## Ca3As2SeO7 (R-3m), interstitial O
ML-r2SCAN with HSE06 band edges results
remark: further charges may be stable
transition level above valence band (+1/0): 0.82 eV

## Pt5Te8 (P-3m1)
ML-r2SCAN+rVV10 results
estimated band gap: 0.00 eV

## orthorhombic BeSO$_{3}$ (Pbca), 300 K
ML-DFT-r2SCAN results
isotopically pure lattice thermal conductivity: 8.0 W/(m K)

## trigonal TiNbSnC(01$\bar{1}$2) surface (P$\bar{3}$m1)
ML-RPBE results
adsorption energy of O by RPBE: -1.32 eV

## tetragonal SmMnSbO (P4/nmm)
ML-r2SCANh results
static dielectric constant: 19.0

## MgB2C2 (Cmce), Al on C's site
ML-r2SCAN with HSE06 band edges results
remark: further charges may be stable
transition level above valence band (+1/0): 1.13 eV

## barium titanate/lanthanum aluminate heterojunction grown on BaTiO$_{3}$(001)
an ML model of a dielectric-dependent hybrid+SOC results
remark: this method failed a lab check
electron barrier from the first layer into the second: 1.89 eV

## Fm-3m Au(100) on Fm-3m LaP(100)
ML-r2SCAN+rVV10 with HSE06 band edges results
remark: this method failed a lab check
electron barrier: -0.36 eV